Machine-learning estimates, not calculations

B2 YAg(111) covered by tetragonal NbPd3(101) / ML-estimated r2SCAN+rVV10 / W_sep: 3.37 J m-2